# Values estimated by a neural network for possibly hypothetical materials (not first-principles results)

With ML-DFT (r2SCAN), we obtain for Ba3Fe on amorphous ZrO2 (remark: a learned potential made the glass) a unrelaxed work of separation of 2.83 J/m².

With ML-DFT (r2SCAN), we obtain for a largely disordered BaRu/a-Al$_2$O$_3$ stack, with 4.5 O/nm² at the interface (remark: a learned potential made the glass) a unrelaxed work of separation of 2.31 J/m².

Calculations on a Tl$_3$Tc/a-ZrO$_2$ stack with ML-DFT (r2SCAN) (remark: a learned potential made the glass) yield a unrelaxed work of separation of 0.39 J/m².

Calculations on a Ba$_3$Re/a-ZrO$_2$ stack with ML-DFT (r2SCAN) (remark: a learned potential made the glass) yield a unrelaxed work of separation of 2.85 J/m².

Calculations on Zr3La on amorphous HfO2 with ML-DFT (r2SCAN) (remark: a learned potential made the glass) yield a unrelaxed work of separation of 3.07 J/m².

Calculations on crystalline Be3VC4 on amorphous ZrO2 with ML-DFT (r2SCAN) (remark: a learned potential made the glass) yield a unrelaxed work of separation of 2.97 J/m².

With ML-DFT (r2SCAN), we obtain for Zr3Si on amorphous Al2O3 (remark: a learned potential made the glass) a unrelaxed work of separation of 2.83 J/m².

Calculations on a PbHf/a-ZrO$_2$ stack with ML-DFT (r2SCAN) (remark: a learned potential made the glass) yield a unrelaxed work of separation of 1.81 J/m².

Calculations on a crystalline Hf$_3$Au/a-HfSiO$_4$ stack with ML-DFT (r2SCAN) (remark: a learned potential made the glass) yield a unrelaxed work of separation of 2.93 J/m².

With ML-DFT (r2SCAN), we obtain for Tl3Ni on amorphous Al2O3 (remark: a learned potential made the glass) a unrelaxed work of separation of 0.28 J/m².

Calculations on a RuZr/a-HfSiO$_4$ stack with ML-DFT (r2SCAN) (remark: a learned potential made the glass) yield a unrelaxed work of separation of 2.27 J/m².

With ML-DFT (r2SCAN), we obtain for a crystalline TaC/a-Al$_2$O$_3$ stack (remark: a learned potential made the glass) a unrelaxed work of separation of 1.45 J/m².

Calculations on an AuLu/a-HfSiO$_4$ stack with ML-DFT (r2SCAN) (remark: a learned potential made the glass) yield a unrelaxed work of separation of 2.09 J/m².

Calculations on a crystalline Nb$_3$MoN$_4$/a-HfO$_2$ stack, with 7 O/nm² at the interface with ML-DFT (r2SCAN) (remark: a learned potential made the glass) yield a unrelaxed work of separation of 4.05 J/m².

With ML-DFT (r2SCAN), we obtain for a CBi/a-HfSiO$_4$ stack (remark: a learned potential made the glass) a unrelaxed work of separation of 0.39 J/m².

With ML-DFT (r2SCAN), we obtain for Mo3Ni on amorphous HfO2 with 4.5 O/nm² between them (remark: a learned potential made the glass) a unrelaxed work of separation of 2.95 J/m².

Calculations on a largely disordered AlIr/a-ZrO$_2$ stack with ML-DFT (r2SCAN) (remark: a learned potential made the glass) yield a unrelaxed work of separation of 3.27 J/m².

With ML-DFT (r2SCAN), we obtain for a Cu$_3$Ag/a-SiO$_2$ stack (remark: a learned potential made the glass) a unrelaxed work of separation of 0.34 J/m².

Calculations on a Sb$_3$Al/a-ZrO$_2$ stack with ML-DFT (r2SCAN) (remark: a learned potential made the glass) yield a unrelaxed work of separation of 1.38 J/m².

Calculations on a CoHf/a-HfO$_2$ stack with ML-DFT (r2SCAN) (remark: a learned potential made the glass) yield a unrelaxed work of separation of 3.55 J/m².

Calculations on a crystalline TaTiC$_2$/a-HfO$_2$ stack, with 4.5 O/nm² at the interface with ML-DFT (r2SCAN) (remark: a learned potential made the glass) yield a unrelaxed work of separation of 3.25 J/m².

Calculations on NiAl3 on amorphous ZrO2 with 4.5 O/nm² between them with ML-DFT (r2SCAN) (remark: a learned potential made the glass) yield a unrelaxed work of separation of 3.35 J/m².

With ML-DFT (r2SCAN), we obtain for a crystalline MoC/a-ZrO$_2$ stack, with 2 O/nm² at the interface (remark: a learned potential made the glass) a unrelaxed work of separation of 3.08 J/m².

With ML-DFT (r2SCAN), we obtain for PdBe on amorphous SiO2 (remark: a learned potential made the glass) a unrelaxed work of separation of 0.94 J/m².

With ML-DFT (r2SCAN), we obtain for a Mo$_3$Ru/a-SiO$_2$ stack (remark: a learned potential made the glass) a unrelaxed work of separation of 1.61 J/m².

Calculations on a crystalline MgW/a-Al$_2$O$_3$ stack with ML-DFT (r2SCAN) (remark: a learned potential made the glass) yield a unrelaxed work of separation of 2.60 J/m².

With ML-DFT (r2SCAN), we obtain for a MoAg/a-HfO$_2$ stack (remark: a learned potential made the glass) a unrelaxed work of separation of 0.81 J/m².

Calculations on a ZrCd/a-Al$_2$O$_3$ stack with ML-DFT (r2SCAN) (remark: a learned potential made the glass) yield a unrelaxed work of separation of 1.17 J/m².

With ML-DFT (r2SCAN), we obtain for a crystalline Al$_3$Ag/a-SiO$_2$ stack (remark: a learned potential made the glass) a unrelaxed work of separation of 0.77 J/m².

Calculations on a La$_3$Al/a-HfSiO$_4$ stack with ML-DFT (r2SCAN) (remark: a learned potential made the glass) yield a unrelaxed work of separation of 2.64 J/m².

Calculations on a crystalline Zr$_3$Nb/a-HfSiO$_4$ stack with ML-DFT (r2SCAN) (remark: a learned potential made the glass) yield a unrelaxed work of separation of 3.07 J/m².

Calculations on crystalline Zr3WN4 on amorphous HfO2 with ML-DFT (r2SCAN) (remark: a learned potential made the glass) yield a unrelaxed work of separation of 1.77 J/m².